Surrogate-model predictions

{"compound": "monoclinic HfO₂", "space_group": "No. 14", "system": "vacant Hf site paired with the Na interstitial", "method": "ML-HSE06 hybrid DFT", "binding energy (positive if they attract) (v_Hf(0) + Na_i(+1) → v_Hf–Na_i(+1)) [eV]": 1.93}
{"compound": "CdTe", "space_group": "F-43m", "system": "Zr migration by the vacancy mechanism, zinc-blende, on Cd's site, paired with a vacancy of Cd, charge -2", "method": "ML-r2SCAN meta-GGA", "migration barrier [eV]": 1.4}
{"compound": "zircon (ZrSiO₄)", "system": "C atom occupying an O lattice site paired with a Sr atom occupying a Si lattice site", "method": "ML-estimated HSE06 hybrid DFT", "binding energy (positive if they attract) (C_O(+4) + Sr_Si(0) → C_O–Sr_Si(+4)) [eV]": 5.88}
{"compound": "zinc-blende GaAs", "space_group": "No. 216", "system": "As on the Ga site paired with a Sc atom occupying a Ga lattice site", "method": "ML-estimated HSE06 hybrid DFT", "binding energy (positive if they attract) (As_Ga(+1) + Sc_Ga(0) → As_Ga–Sc_Ga(+1)) [eV]": 0.05}
{"compound": "2H-AlN", "system": "Ca atom occupying an Al lattice site paired with the O interstitial", "method": "estimated HSE06 hybrid DFT", "remark": "shallow levels aren't counted", "transition level above valence band (+2/+1) [eV]": 0.04}
{"compound": "rock-salt TiN", "system": "diffusion of the Co_N-Va_N complex", "method": "ML-predicted r2SCAN meta-GGA", "migration barrier [eV]": 3.52}
{"compound": "zinc-blende ZnSe", "system": "diffusion of interstitial Ti, q = +2", "method": "surrogate HSE06 hybrid DFT", "migration barrier [eV]": 1.28}
{"compound": "h-BN", "system": "Y atom occupying a B lattice site paired with an Y atom occupying a B lattice site", "method": "ML-estimated HSE06 hybrid DFT", "remark": "shallow levels aren't counted", "transition level above valence band (+2/+1) [eV]": 0.49}
{"compound": "monoclinic ZrO₂", "space_group": "No. 14", "system": "Al atom occupying a Zr lattice site paired with the N interstitial", "method": "ML-estimated HSE06 hybrid DFT", "remark": "shallow levels aren't counted", "transition level above valence band (0/-2) [eV]": 3.02}
{"compound": "Hf1 O4 Zr1", "space_group": "No. 7", "system": "Ca atom occupying a Hf lattice site paired with a Si atom occupying an O lattice site, an ordered alloy", "method": "ML-predicted HSE06 hybrid DFT", "binding energy (positive if they attract) (Ca_Hf(-2) + Si_O(-1) → Ca_Hf–Si_O(-3)) [eV]": -0.16}
{"compound": "ordered zinc-blende SiGe", "system": "diffusion of interstitial Cr, q = +2", "method": "ML-predicted r2SCAN meta-GGA", "migration barrier [eV]": 0.79}
{"compound": "corundum Al₂O₃", "system": "diffusion of interstitial Sb, q = +3", "method": "estimated r2SCAN meta-GGA", "migration barrier [eV]": 3.09}
{"compound": "beta-Ga2O3", "space_group": "C2/m", "system": "Hf on Ga's site next to Mn on Ga's site", "method": "estimated HSE06 hybrid DFT", "remark": "shallow levels aren't counted", "transition level above valence band (+2/+1) [eV]": 1.31}
{"compound": "β-Si₃N₄", "system": "Ga atom occupying a Si lattice site paired with a Lu atom occupying a Si lattice site", "method": "estimated HSE06 hybrid DFT", "binding energy (positive if they attract) (Ga_Si(-1) + Lu_Si(-1) → Ga_Si–Lu_Si(-2)) [eV]": -0.72}
{"compound": "alpha-quartz SiO₂", "space_group": "No. 154", "system": "Mg atom occupying a Si lattice site paired with O on the Si site", "method": "ML-predicted HSE06 hybrid DFT", "binding energy (positive if they attract) (Mg_Si(-1) + O_Si(0) → Mg_Si–O_Si(-1)) [eV]": 2.53}
{"compound": "α-SnO", "system": "As atom occupying an O lattice site paired with a Ga atom occupying a Sn lattice site", "method": "ML-estimated HSE06 hybrid DFT", "binding energy (positive if they attract) (As_O(-1) + Ga_Sn(+1) → As_O–Ga_Sn(0)) [eV]": 0.79}
{"compound": "rutile SnO2", "space_group": "P42/mnm", "system": "Be on Sn's site next to a vacancy of Sn", "method": "estimated HSE06 hybrid DFT", "remark": "shallow levels aren't counted", "transition level above valence band (+1/0) [eV]": 0.55}
{"compound": "cubic diamond (C)", "system": "Bi–vacancy pair", "method": "estimated HSE06 hybrid DFT", "remark": "shallow levels aren't counted", "transition level above valence band (0/-1) [eV]": 2.5}
{"compound": "hexagonal La2O3", "space_group": "P-3m1", "system": "Mo on La's site next to interstitial O", "method": "surrogate HSE06 hybrid DFT", "remark": "shallow levels aren't counted", "transition level above valence band (0/-1) [eV]": 2.81}
{"compound": "rock-salt TiC", "system": "vacancy-mediated vanadium diffusion on the Ti sublattice", "method": "ML-predicted r2SCAN meta-GGA", "migration barrier [eV]": 5.04}
{"compound": "zinc-blende InP", "system": "diffusion of interstitial C, q = -2", "method": "ML-predicted r2SCAN meta-GGA", "migration barrier [eV]": 1.29}
{"compound": "anatase (TiO₂)", "system": "Nb atom occupying a Ti lattice site paired with a Zn atom occupying a Ti lattice site", "method": "ML-estimated HSE06 hybrid DFT", "remark": "shallow levels aren't counted", "transition level above valence band (+3/+2) [eV]": 0.45}
{"compound": "ordered crystalline InGaZnO₄", "system": "diffusion of interstitial Ta, q = +3", "method": "surrogate r2SCAN meta-GGA", "migration barrier [eV]": 1.13}
{"compound": "diamond-cubic Ge", "system": "substitutional Ba paired with substitutional S", "method": "ML-estimated HSE06 hybrid DFT", "binding energy (positive if they attract) (Ba_Ge(0) + S_Ge(+2) → Ba_Ge–S_Ge(+2)) [eV]": 1.82}
{"compound": "orthorhombic YF₃", "system": "diffusion of the As_F-Va_F complex, q = +1", "method": "surrogate r2SCAN meta-GGA", "migration barrier [eV]": 1.27}
{"compound": "BAs", "space_group": "F-43m", "system": "Re migration by the interstitial mechanism, zinc-blende, charge +1", "method": "ML-predicted r2SCAN meta-GGA", "migration barrier [eV]": 2.28}
{"compound": "cubic Y2O3", "space_group": "Ia-3", "system": "Te on O's site next to Zr on Y's site", "method": "ML-estimated HSE06 hybrid DFT", "binding energy (positive if they attract) (Te_O(0) + Zr_Y(-1) → Te_O–Zr_Y(-1)) [eV]": 1.11}
{"compound": "ZnO", "space_group": "P63mc", "system": "Mn migration by the vacancy mechanism, wurtzite, on Zn's site, paired with a vacancy of Zn, charge -1", "method": "ML-estimated r2SCAN meta-GGA", "migration barrier [eV]": 1.19}
{"compound": "4H-SiC", "system": "Be atom occupying a Si lattice site paired with the Cr interstitial", "method": "ML-HSE06 hybrid DFT", "binding energy (positive if they attract) (Be_Si(-2) + Cr_i(+1) → Be_Si–Cr_i(-1)) [eV]": 2.17}
{"compound": "hafnon (HfSiO₄)", "system": "Cu interstitial paired with the Cu interstitial", "method": "ML-HSE06 hybrid DFT", "remark": "shallow levels aren't counted", "transition level above valence band (-2/-3) [eV]": 7.22}
{"compound": "rutile GeO₂", "system": "diffusion of the Sr_Ge-Va_Ge complex, q = -6", "method": "ML-predicted r2SCAN meta-GGA", "migration barrier [eV]": 2.62}
{"compound": "diamond cubic Si", "space_group": "No. 227", "system": "substitutional As paired with the Fe interstitial", "method": "ML-predicted HSE06 hybrid DFT", "remark": "shallow levels aren't counted", "transition level above valence band (+2/+1) [eV]": 0.29}